These calculated values have been blurred a little, so none is exact.

Result for a-Si0.9Ho0.1O1.95/Si (remark: a learned potential made the glass; this method failed its lab check; 4f levels left out), approximate r2SCAN with hybrid band edges level, hole barrier height: 4.81 eV.
System: the Mo(100)/ML HfSe2 junction (remark: this method failed a lab check: a barrier's change between two contacts, against spectra); functional: approximate r2SCAN+rVV10 with HSE06 band edges; hole barrier height: about 0.77 eV.
When RhIn/ZnO(0001) (remark: this method failed its lab check) is treated with approximate r2SCAN with HSE06 band edges, the hole barrier height is 3.31 eV.
With exchange and correlation described by approximate r2SCAN with HSE06 band edges, the hole barrier height for VPd3/InGaP2(001) (remark: this method failed its lab check) is 0.40 eV.
Note that the approximate r2SCAN+rVV10 with HSE06 band edges hole barrier height for cubic ZrRh3(100) deposited on tetragonal Cu2ZnGeSe4(001) (remark: this method failed a lab check: a barrier's change between two metals on one substrate) is about 0.7 eV.
